A fitted model's guesses for possibly hypothetical materials (not first-principles results)

* SnNaN (R3m), strontium on the tin site: ML-r2SCAN, against HSE06's band edges min(E$_{T}$ − E$_{V}$, E$_{C}$ − E$_{T}$) for the deepest defect level 0.44 eV
* Ga$_{2}$Se$_{2}$S (Cc), nitrogen on the selenium site: ML-r2SCAN+rVV10, against HSE06's band edges min(E$_{T}$ − E$_{V}$, E$_{C}$ − E$_{T}$) for the deepest defect level 0.6 eV
* gallium phosphate (GaPO$_{4}$) (P2/c), lithium interstitial: ML-r2SCAN, against HSE06's band edges min(E$_{T}$ − E$_{V}$, E$_{C}$ − E$_{T}$) for the deepest defect level 1.3 eV
* zinc azide (Zn(N$_{3}$)$_{2}$) (P2$_{1}$/c), carbon on the nitrogen site: ML-r2SCAN+rVV10, against HSE06's band edges min(E$_{T}$ − E$_{V}$, E$_{C}$ − E$_{T}$) for the deepest defect level 1.4 eV
* AlGaN$_{2}$ (Pmc2$_{1}$), zinc on the gallium site: ML-r2SCAN, against HSE06's band edges min(E$_{T}$ − E$_{V}$, E$_{C}$ − E$_{T}$) for the deepest defect level 0.9 eV
* ZnHfN2 (Pna21), Ge on Hf's site: ML-r2SCAN, against HSE06's band edges min(E$_{T}$ − E$_{V}$, E$_{C}$ − E$_{T}$) for the deepest defect level 0.5 eV
* AlTaO4 (Pbcn), V on Al's site: ML-r2SCAN, against HSE06's band edges min(E$_{T}$ − E$_{V}$, E$_{C}$ − E$_{T}$) for the deepest defect level 2.3 eV
* Ag2In2SeS3 (C2), interstitial Li: ML-r2SCAN, against HSE06's band edges min(E$_{T}$ − E$_{V}$, E$_{C}$ − E$_{T}$) for the deepest defect level 0.11 eV
* Y$_{12}$GeO$_{20}$ (I23), iron interstitial: ML-r2SCAN, against HSE06's band edges min(E$_{T}$ − E$_{V}$, E$_{C}$ − E$_{T}$) for the deepest defect level 2.3 eV
* TiO2 (Pbca), interstitial K: ML-r2SCAN, against HSE06's band edges min(E$_{T}$ − E$_{V}$, E$_{C}$ − E$_{T}$) for the deepest defect level 0.45 eV
* thallium(I) trithiocarbonate (Tl$_{2}$CS$_{3}$) (C2/c), silicon on the carbon site: ML-r2SCAN+rVV10, against HSE06's band edges min(E$_{T}$ − E$_{V}$, E$_{C}$ − E$_{T}$) for the deepest defect level 0.6 eV
* Mg$_{4}$As$_{2}$Te (I$\bar{4}$m2), sulfur interstitial: ML-r2SCAN, against HSE06's band edges min(E$_{T}$ − E$_{V}$, E$_{C}$ − E$_{T}$) for the deepest defect level 0.6 eV